Within ML-r²SCAN with HSE06's shift, amorphous Nb49Hf27La18Pb6 oxide (remark: a learned potential made the glass; this method failed a lab check) is found to have a predicted band gap energy by the Tauc method of 4.3 eV.
amorphous Si25.2Mg18.3O32.2N24.3 was studied in ML-r²SCAN with HSE06's shift (remark: a learned potential made the glass; this method failed a lab check), where its predicted band gap energy by the Tauc method equals 4.9 eV.